Surrogate-model predictions

zirconium carbide (100)/pentavanadium trisilicide (100) junction by ML-r²SCAN+rVV10 → work of separation 4.71 J/m²
erbium (10-10)/palladium silicide (10-10) junction by ML-r²SCAN+rVV10 → work of separation 3.61 J/m²
cubic lanthanum (111)/copper dialuminide (101) junction by ML-r²SCAN+rVV10 → work of separation 2.47 J/m²
Sr<sub>3</sub>GeO (100)/tetragonal zirconia (100) junction by ML-r²SCAN+rVV10 → work of separation 1.16 J/m²
zinc telluride (100)/Sr<sub>3</sub>Ti<sub>2</sub>O<sub>7</sub> (001) junction by ML-r²SCAN+rVV10 → work of separation 0.64 J/m²
LaMg<sub>3</sub> (100)/calcium titanate (100) junction by ML-r²SCAN+rVV10 (remark: this method failed a lab check: work of separation) → work of separation 1.63 J/m²
palladium (001) bonded to niobium carbide (001) by ML-r²SCAN+rVV10 (remark: this method has passed no lab check, and failed one on pairs that react) → work of separation 3.15 J/m²
gold (111) bonded to Al-ended aluminum diboride (0001) by ML-r²SCAN+rVV10 (remark: this method has passed no lab check, and failed one on pairs that react) → work of separation 3.05 J/m²
P63/mcm Ti5Si3(0001) on P-3m1 Ge2As2Te5(0001) by ML-r²SCAN+rVV10 (remark: this method failed a lab check: work of separation) → work of separation 2.41 J/m²
P63/mmc V2AlC(10-10) on P63/mmc La(0001) by ML-r²SCAN+rVV10 → work of separation 2.2 J/m²
I41/amd Mg2NF(001) on P63/mmc YSF(0001) by ML-r²SCAN+rVV10 → work of separation 1.1 J/m²
Y(0001) on YB-ended YB2(11−21) (aluminium diboride structure) by ML-r²SCAN+rVV10 (remark: this method has passed no lab check, and failed one on pairs that react) → work of separation 2.79 J/m²